Neural-network predictions (not simulated directly)

Compound & Symmetry & Method & Result \\
\hline
β-PbF$_{2}$(111)/orthorhombic BaCeO$_{3}$(001) heterointerface & - & ML-r2SCAN+rVV10 with HSE06 band edges & valence offset (film less substrate) -0.90 eV \\
(110) PtRb$_{2}$CsO$_{4}$ surface & Immm, orthorhombic & ML-r2SCAN+rVV10 & ionization energy 3.26 eV \\